Hf3Tl2Zn in No. 65 | ML-r2SCAN | ε″ (interband, 2 eV): 18.2
YRh6SiP3 in P4/mmm | ML-r2SCAN | ε″ (interband, 2 eV): 23.2
Y3Ni4Zn2 in No. 38 | ML-r2SCAN | ε″ (interband, 2 eV): 19.1
LaNi3P3 in No. 62 | ML-r2SCAN | ε″ (interband, 2 eV): 13.1
BiRh2Te3 in No. 7 | ML-r2SCAN | ε″ (interband, 2 eV): 22.9
La3NiSi3 in No. 12 | ML-r2SCAN | ε″ (interband, 2 eV): 17.7
Y4Ni2Zn5 in No. 26 | ML-r2SCAN | ε″ (interband, 2 eV): 14.4
CuMnO in No. 129 | ML-r2SCAN | ε″ (interband, 2 eV): 9.0
MgCu5Au6 in Immm | ML-r2SCAN | ε″ (interband, 2 eV): 4.62
NbCo7Cu6IrPt4 in Cm | ML-r2SCAN | ε″ (interband, 2 eV): 27.7
YSc4Hf in No. 123 | ML-r2SCAN | ε″ (interband, 2 eV): 13.2
CaPd2Ga2 in No. 129 | ML-r2SCAN | ε″ (interband, 2 eV): 10.4